crystal & symmetry & case & method & remark & result \\
\hline
Fm-3m Au(111) on P-1 Fe3Al2Si3(001) & - & - & ML-r2SCAN+rVV10 with HSE06 band edges & this method failed a lab check & electron barrier height 0.91 eV \\
BaGa$_{2}$Ge$_{2}$O$_{8}$ & P2$_{1}$/c & Fe dopant on a Ga site & ML-HSE06 hybrid DFT & further charges may be stable & (+1/0) donor level above the valence band 1.10 eV \\
tetragonal AlInP$_{2}$(100) [zincblende (110)]/perovskite CaSnO$_{3}$(001) heterojunction, lattice match 2 & - & - & ML-r2SCAN+rVV10 with HSE06 band edges & - & barrier height for holes going from AlInP$_{2}$ to CaSnO$_{3}$ 2.90 eV \\
Ta$_{0.7}$Y$_{0.3}$O$_{2.2}$ on GaN & - & - & ML-r2SCAN with hybrid band edges & a learned potential made the glass; this method failed a lab check & barrier height for electrons going from GaN to Ta$_{0.7}$Y$_{0.3}$O$_{2.2}$ 1.49 eV \\
LaCoS$_{2}$Cl$_{2}$(001) surface & P2$_{1}$/m & - & ML-r2SCAN+rVV10 & - & IP 6.40 eV \\
Pb(111) on a Ta$_{2}$O$_{5}$(110) (B-type pentoxide type) substrate & - & - & ML-r2SCAN+rVV10 with HSE06 band edges & - & electron barrier height 1.78 eV \\
CdSTe (43.75% Te)/InAsSb (6.25% Sb) heterojunction, pseudomorphic on ZnTe(001) & - & - & ML-HSE06 + SOC & this method failed a lab check & barrier height for holes going from CdS$_{0.5625}$Te$_{0.4375}$ to InAs$_{0.9375}$Sb$_{0.0625}$ -0.52 eV \\
CaSnS$_{2}$ & Pmc2$_{1}$ & - & ML-r2SCAN+rVV10 & - & E$_{form}$ -1.44 eV/atom \\
Pd$_{3}$Zn(103) surface & P4/mmm & - & ML-DFT-LDA & - & electron work function 5.25 eV \\
Th4Te7Se & P-1 & (10-1) surface, from the bulk band edges & ML-r2SCAN+rVV10 & - & IP 5.14 eV \\
Ca$_{5}$AsS$_{4}$ & I4/m & - & ML-r2SCAN+rVV10 & - & K$_{0}$ 59 GPa \\
Y$_{2}$BiScO$_{6}$ & Pc & - & ML-r2SCAN meta-GGA & - & average electron effective mass 1.46 m_0 \\